Estimated by a model fitted to DFT

cubic CeO2, Ta on Ce's site next to interstitial N by ML-predicted HSE06 -> binding energy (positive if they attract) (between neutral defects) 1.92 eV